Surrogate-model predictions

P-6m2 NbN(10-10) on R-3m Bi3Se4(0001) was studied in ML-predicted r2SCAN+rVV10, where its work of separation equals 0.35 J/m².
Within ML-predicted r2SCAN+rVV10, Pnnm InS(010) on Fm-3m PbSe(110) is found to have a work of separation of 0.68 J/m².
a film of hexagonal LaGa$_2$ (10$\bar{1}$1) on cubic PbTe (111) was studied in ML-predicted r2SCAN+rVV10 (remark: this method failed a lab check: work of separation), where its work of separation equals 0.92 J/m².
a film of cubic Nb$_3$Sn (111) on trigonal Sc$_2$C (0001) was studied in ML-predicted r2SCAN+rVV10, where its work of separation equals 2.56 J/m².
Within ML-predicted r2SCAN+rVV10, a film of B1 LaBi (100) on cubic MgAu (110) is found to have a work of separation of 1.32 J/m².
Within ML-predicted r2SCAN+rVV10, a film of hexagonal AuSn (10$\bar{1}$1) on cubic Co$_2$MnSi (110) is found to have a work of separation of 2.42 J/m².
Within ML-predicted r2SCAN+rVV10, a film of rhombohedral SrSn$_2$As$_2$ (0001) on cubic Ir (100) is found to have a work of separation of 2.46 J/m².
a film of trigonal Tm$_2$O$_2$S (0001) on rhombohedral KLaO$_2$ (0001) was studied in ML-predicted r2SCAN+rVV10, where its work of separation equals 0.41 J/m².
Within ML-predicted r2SCAN+rVV10, a film of cubic SrHg (100) on hexagonal MoSe$_2$ (0001) (remark: this method failed a lab check: work of separation) is found to have a work of separation of 1.16 J/m².
a film of monoclinic HfTe$_3$ (001) on cubic Ir (100) was studied in ML-predicted r2SCAN+rVV10, where its work of separation equals 1.91 J/m².
I4/mcm Mo5Ge3(100) on Pcca BiGaO3(100) was studied in ML-predicted r2SCAN+rVV10 (remark: this method failed a lab check: work of separation), where its work of separation equals 1.64 J/m².
a film of trigonal Ni$_2$In$_3$ (10$\bar{1}$0) on tetragonal ZrH$_2$ (101) was studied in ML-predicted r2SCAN+rVV10, where its work of separation equals 2.02 J/m².
Fm-3m Co2FeAl(111) on F-43m BAs(110) was studied in ML-predicted r2SCAN+rVV10 (remark: this method failed a lab check: work of separation), where its work of separation equals 2.84 J/m².
a film of D0a Cu$_3$Al (021) on body-centered cubic Li (111) was studied in ML-predicted r2SCAN+rVV10, where its work of separation equals 2.09 J/m².
Within ML-predicted r2SCAN+rVV10, a film of tetragonal Zr$_3$Te (110) on orthorhombic Pd$_3$Te$_2$ (010) is found to have a work of separation of 3.75 J/m².
P6/mmm LaZn5(0001) on P63/mmc WB2(0001) was studied in ML-predicted r2SCAN+rVV10, where its work of separation equals 4.18 J/m².
Within ML-predicted r2SCAN+rVV10, P4/nmm ZrSiS(001) on P63/mmc Ta4AlC3(0001) is found to have a work of separation of 2.35 J/m².
Within ML-predicted r2SCAN+rVV10, a film of cubic TiC (100) on body-centered cubic Ta (100) is found to have a work of separation of 3.95 J/m².
a film of hexagonal Tm (10$\bar{1}$1) on hexagonal Pt$_2$Si$_3$ (0001) was studied in ML-predicted r2SCAN+rVV10, where its work of separation equals 3.77 J/m².
Within ML-predicted r2SCAN+rVV10, a film of tetragonal ZrH$_2$ (112) on rhombohedral Bi (01$\bar{1}$2) is found to have a work of separation of 1.63 J/m².
P6/mmm TiB2(10-12) on P42/mnm IrO2(100) was studied in ML-predicted r2SCAN+rVV10, where its work of separation equals 4.28 J/m².
Within ML-predicted r2SCAN+rVV10, a film of hexagonal Nb$_4$AlC$_3$ (0001) on tetragonal FePd (101) is found to have a work of separation of 4.41 J/m².
a film of cubic LaS (100) on hexagonal CaP (10$\bar{1}$0) was studied in ML-predicted r2SCAN+rVV10 (remark: this method failed a lab check: work of separation), where its work of separation equals 1.08 J/m².
a film of hexagonal Ru (0001) on cubic spinel ZnAl$_2$S$_4$ (110) was studied in ML-predicted r2SCAN+rVV10 (remark: this method failed a lab check: work of separation), where its work of separation equals 1.79 J/m².